Estimates, from a fitted model

# ML-estimated bandgap [electron volts]; ML-estimated highest optical mode frequency [cm⁻¹]
Rb2AgBiI0.18Br5.82 2.12, 179
KMgN 1.84, 506
C6H4HgCl2N3 (No. 2) 3.32, 3219
Al1.96Co0.04O3 5.79, 810
Fe4Se3O 0.97, 470
Bi2Te0.5Se2.5 0.28, 164
W0.6Cr0.4Se2 1.22, 333
La3CsZn2O7 4.28, 641
Mn2TeO6 1.96, 782
SnSe0.2Te0.8 0.21, 69.9
Ho(SbS2)3 1.29, 334
In0.83Ni0.17TaO4 4.30, 863
Sr2YP0.04V0.96O6 2.91, 857
AgPC2N2Cl2F6 3.54, 1884
Sr0.44Ca0.56O 6.25, 401
Nd2HgS4 2.06, 327